Machine-learning estimates, not calculations

the rhombohedral CaSnO3(0001)/orthorhombic SiS2(100) interface was studied in ML-r²SCAN+rVV10, where its separation work equals 0.23 J/m2. Within ML-r²SCAN+rVV10, the cubic CdSe(110)/rhombohedral CsGeI3(11-20) interface is found to have a separation work of 0.3 J/m2. the cubic PaAs(100)/tetragonal Ba2ZnN2(101) interface was studied in ML-r²SCAN+rVV10 (remark: this method failed a lab check: work of separation), where its separation work equals 1.16 J/m2. Within ML-r²SCAN+rVV10, Pm-3m HfRu(111) on Cmcm NiB(111) is found to have a separation work of 4.34 J/m2. R-3m RbLaS2(0001) on R-3 NiTiO3(0001) was studied in ML-r²SCAN+rVV10, where its separation work equals 0.77 J/m2. Pm-3m MgAu(111) on P63/mmc AuSn(10-11) was studied in ML-r²SCAN+rVV10, where its separation work equals 1.85 J/m2. Within ML-r²SCAN+rVV10, C2/c Pd5B2(201) on P-3m1 SrMg2As2(0001) (remark: this method failed a lab check: work of separation) is found to have a separation work of 1.88 J/m2. Within ML-r²SCAN+rVV10, I4/mcm W5Si3(100) on I4/mcm Ta2Ni(101) is found to have a separation work of 4.5 J/m2. the tetragonal BaNb4O6(100)/cubic Ag(100) interface was studied in ML-r²SCAN+rVV10, where its separation work equals 2.06 J/m2. the cubic V3Si(110)/cubic LaSn3(100) interface was studied in ML-r²SCAN+rVV10, where its separation work equals 3.13 J/m2. the hexagonal Ti2AlN(0001)/hexagonal CdSe(0001)A interface was studied in ML-r²SCAN+rVV10 (remark: this method failed a lab check: work of separation), where its separation work equals 2.72 J/m2. Within ML-r²SCAN+rVV10, the tetragonal NbPd3(001)/orthorhombic GdScO3(100) interface (remark: this method failed a lab check: work of separation) is found to have a separation work of 2.43 J/m2. Within ML-r²SCAN+rVV10, the cubic CoSi2(110)/tetragonal NbPd3(112) interface is found to have a separation work of 3.98 J/m2. P6/mmm YGa2(10-11) on P4/nmm TaMoN(001) was studied in ML-r²SCAN+rVV10, where its separation work equals 1.46 J/m2. the cubic Ca(110)/cubic V3Ge(110) interface was studied in ML-r²SCAN+rVV10, where its separation work equals 2.22 J/m2. Within ML-r²SCAN+rVV10, the monoclinic Ga2O3(100)/cubic Li2S(110) interface is found to have a separation work of 0.79 J/m2. the trigonal PtTe2(0001)/orthorhombic ZrTe5(010) interface was studied in ML-r²SCAN+rVV10, where its separation work equals 0.27 J/m2. the cubic Nb3Al2C(110)/trigonal NiTe2(0001) interface was studied in ML-r²SCAN+rVV10, where its separation work equals 1.83 J/m2. the orthorhombic NiGe(011)/cubic Pt(100) interface was studied in ML-r²SCAN+rVV10, where its separation work equals 3.62 J/m2. Within ML-r²SCAN+rVV10, the cubic K3AuO(110)/SiC(110) [F-43m] interface is found to have a separation work of 1.83 J/m2. Within ML-r²SCAN+rVV10, the rhombohedral Ni3S2(10-11)/tetragonal Si3Ge(210) [diamond structure (310)] interface (remark: this method failed a lab check: work of separation) is found to have a separation work of 1.46 J/m2. I4/mmm NbGa3(001) on Pm-3m Mg3NF3(100) was studied in ML-r²SCAN+rVV10 (remark: this method failed a lab check: work of separation), where its separation work equals 0.75 J/m2. R-3m As(0001) on R-3m Bi3Se4(0001) was studied in ML-r²SCAN+rVV10, where its separation work equals 0.24 J/m2. the cubic SmRh(110)/tetragonal NbAs(103) interface was studied in ML-r²SCAN+rVV10, where its separation work equals 2.48 J/m2.